Learned estimates of DFT results (not calculations)

1. Be₃SiAs₂Te₂(1 0 0) slab (No. 35), from the bulk band edges: ML-HSE ionisation energy 5.34 eV
2. CdIn2Se4 (I-4), (100) surface, from the bulk band edges: ML-r2SCAN+rVV10 ionisation energy 6.69 eV
3. TlLiSe (Pnma), (100) surface, from the bulk band edges: ML-r²SCAN ionisation energy 4.10 eV
4. copper(II) iodide (CuI₂) (No. 60), (0 1 1) facet, from the bulk band edges: ML-HSE ionisation energy 6.41 eV
5. C₈H₁₂BrN₃O₃S(1 0 2̄) slab (No. 4), from the bulk band edges: ML-HSE ionisation energy 6.32 eV
6. CuBe₂AlSe₄(0 0 1) slab (No. 121), from the bulk band edges: ML-HSE ionisation energy 5.92 eV
7. NiNb2O6 (C2/c), (11-1) surface, from the bulk band edges: ML-r2SCAN+U ionisation energy 8.06 eV
8. AgPtF₅(1 1 1̄) slab (No. 15), from the bulk band edges: ML-r²SCAN ionisation energy 7.18 eV
9. LaLiTeS(101̄7) slab (No. 166), from the bulk band edges: ML-r2SCAN+rVV10 ionisation energy 5.29 eV
10. CaAc₂SnSe₆(0 0 1) slab (No. 122), from the bulk band edges: ML-r2SCAN+rVV10 ionisation energy 5.26 eV
11. FrPO₂S(1 3 3) slab (No. 2), from the bulk band edges: ML-HSE ionisation energy 6.47 eV
12. Tl2Ta3NbO11 (Pnnm), (101) surface, from the bulk band edges: ML-r²SCAN ionisation energy 6.51 eV